Properties predicted by machine learning (not calculations).

* junction between BiInO₃ and LaYO₃, (001) orientation, at the in-plane lattice constant of BaSnO₃: an ML model of a dielectric-dependent hybrid+SOC (remark: this method failed a lab check) barrier height for holes going from BiInO₃ to LaYO₃ 0.77 eV
* junction between K₀.₅Ag₀.₅NbO₃ and KNbO₃, (001) orientation, at the in-plane lattice constant of KTaO₃: an ML model of a dielectric-dependent hybrid+SOC (remark: this method failed a lab check) barrier height for holes going from K₀.₅Ag₀.₅NbO₃ to KNbO₃ 0.26 eV
* SrZr0.25Ge0.75O3/CaGeO3 on LaAlO3(001): an ML model of a dielectric-dependent hybrid+SOC (remark: this method failed a lab check) barrier height for holes going from SrZr₀.₂₅Ge₀.₇₅O₃ to CaGeO₃ 0.15 eV
* junction between β-In₀.₂₅Ga₁.₇₅O₃ and β-Al₁.₂₅Ga₀.₇₅O₃, (2̄01) orientation, at the in-plane lattice constant of β-Ga₂O₃: an ML model of a dielectric-dependent hybrid+SOC (remark: this method failed a lab check) barrier height for holes going from β-In₀.₂₅Ga₁.₇₅O₃ to β-Al₁.₂₅Ga₀.₇₅O₃ 0.41 eV
* junction between Ba₀.₅Pb₀.₅ZrO₃ and LaScO₃, (001) orientation, at the in-plane lattice constant of Ba₀.₅Pb₀.₅ZrO₃: an ML model of a dielectric-dependent hybrid+SOC (remark: this method failed a lab check) barrier height for holes going from Ba₀.₅Pb₀.₅ZrO₃ to LaScO₃ 0.38 eV
* junction between β-Al₁.₅In₀.₅O₃ and β-Al₁.₂₅Ga₀.₇₅O₃, (2̄01) orientation, at the in-plane lattice constant of β-Al₀.₂₅Ga₁.₇₅O₃: an ML model of a dielectric-dependent hybrid+SOC (remark: this method failed a lab check) barrier height for holes going from β-Al₁.₅In₀.₅O₃ to β-Al₁.₂₅Ga₀.₇₅O₃ 0.26 eV
* junction between PbSnO₃ and La₀.₅Y₀.₅Ga₀.₅Sc₀.₅O₃, (001) orientation, at the in-plane lattice constant of SrHf₀.₅Sn₀.₅O₃: an ML model of a dielectric-dependent hybrid+SOC (remark: this method failed a lab check) barrier height for holes going from PbSnO₃ to La₀.₅Y₀.₅Ga₀.₅Sc₀.₅O₃ 0.57 eV
* junction between KTaO₃ and SrZrO₃, (001) orientation, at the in-plane lattice constant of Y₀.₅Bi₀.₅LuO₃: an ML model of a dielectric-dependent hybrid+SOC (remark: this method failed a lab check) barrier height for holes going from KTaO₃ to SrZrO₃ 0.48 eV
* junction between β-Al₁.₅In₀.₅O₃ and β-Al₀.₇₅In₀.₂₅GaO₃, (001) orientation, at the in-plane lattice constant of β-Ga₂O₃: an ML model of a dielectric-dependent hybrid+SOC (remark: this method failed a lab check) barrier height for holes going from β-Al₁.₅In₀.₅O₃ to β-Al₀.₇₅In₀.₂₅GaO₃ -0.24 eV
* junction between K₀.₅Ag₀.₅NbO₃ and BiInO₃, (001) orientation, at the in-plane lattice constant of SrZrO₃: an ML model of a dielectric-dependent hybrid+SOC (remark: this method failed a lab check) barrier height for holes going from K₀.₅Ag₀.₅NbO₃ to BiInO₃ -0.22 eV
* junction between SrZrO₃ and Ba₀.₅Sr₀.₅TiO₃, (001) orientation, at the in-plane lattice constant of SrHfO₃: an ML model of a dielectric-dependent hybrid+SOC (remark: this method failed a lab check) barrier height for holes going from SrZrO₃ to Ba₀.₅Sr₀.₅TiO₃ -0.96 eV
* junction between BaZr₀.₅Ti₀.₅O₃ and LaScO₃, (001) orientation, at the in-plane lattice constant of CaHf₀.₇₅Ge₀.₂₅O₃: an ML model of a dielectric-dependent hybrid+SOC (remark: this method failed a lab check) barrier height for holes going from BaZr₀.₅Ti₀.₅O₃ to LaScO₃ -0.17 eV